Properties predicted by machine learning:

formula, theory, interface energy [J/m^2]
interface between Y5Si3 and GaP(100), ML-r²SCAN, -0.86
interface between ZrGe and InAlP2(110), ML-r²SCAN, 0.42